Crystal	Symmetry	Method	Conduction-band effective mass [m_0]
monoclinic Au2F12Zn	C2/c	ML-r2SCAN meta-GGA	3.7
triclinic C7H5Cl2FN2O3	P-1	ML-r2SCAN+rVV10	6.5
monoclinic Hf6La3S42Sc17	C2/c	ML-r2SCAN+rVV10	1.30
Y2Er3Bi3S12	F-43m	ML-r2SCAN meta-GGA	0.88
monoclinic Li5N3Sn	Cc	ML-r2SCAN meta-GGA	0.34
trigonal ordered RbInAs0.5P0.5	P3m1	ML-r2SCAN+rVV10	0.119
Ca8As5At	I-4	ML-r2SCAN meta-GGA	1.33
Ca2NpVO6	P21/c	ML-r2SCAN meta-GGA	4.2
K6H5Br	C2/m	ML-r2SCAN meta-GGA	0.77
trigonal As2Mg4O9	P-3c1	ML-r2SCAN meta-GGA	0.42
monoclinic Ga13Ho3O24	C2	ML-r2SCAN meta-GGA	0.33
rhombohedral Al7Se10	R32	ML-r2SCAN+rVV10	0.86
monoclinic B2Cr3F18Ho2	Cm	ML-r2SCAN+U	10.7
BaCa5P4	C2/m	ML-r2SCAN+rVV10	0.70
monoclinic GeHfNa2Te4	P2/m	ML-r2SCAN+rVV10	0.40
orthorhombic F7GaLi2Mg	Imma	ML-r2SCAN meta-GGA	0.66
triclinic C27H27SO4	P1	ML-r2SCAN+rVV10	10.6
rhombohedral AuBa2P	R-3m	ML-r2SCAN+rVV10	0.33
hexagonal AgAsBa	P-6m2	ML-r2SCAN+rVV10	0.192
rhombohedral F12Li2SbTa	R3	ML-r2SCAN meta-GGA	9.9
orthorhombic GeK2SSe2	Pnma	ML-r2SCAN+rVV10	0.87
tetragonal AgO4SeTl	I-4	ML-r2SCAN meta-GGA	1.17
triclinic GeLu2NpO13Pu3Tl4	P-1	ML-r2SCAN meta-GGA	3.7
triclinic C12H9Cl3INO	P-1	ML-r2SCAN meta-GGA	6.0
LiCa3BiO6	P63mc	ML-r2SCAN meta-GGA	0.62
orthorhombic MgO3Tc	Pnma	ML-r2SCAN meta-GGA	1.41
orthorhombic C4H6ClLiN2	Pca2_1	ML-r2SCAN+rVV10	3.3
tetragonal Ni2OSr4	I4mm	ML-r2SCAN+rVV10, without spin-orbit coupling, over all directions	0.67
Cs2NaHoCl6	Fm-3m	ML-r2SCAN+rVV10	1.66
MgIn2IrO6	R3	ML-r2SCAN meta-GGA	5.8
triclinic Al7Ga24LuN32	P1	ML-r2SCAN meta-GGA	0.232
BaPt(PO4)2	R-3	ML-r2SCAN meta-GGA	7.1